Machine-learning estimates, not calculations

estimated r2SCAN+rVV10 predicts that F-43m AlAs(111)B on P2/c GdTaO4(010) has a work of separation of 0.9 J m-2.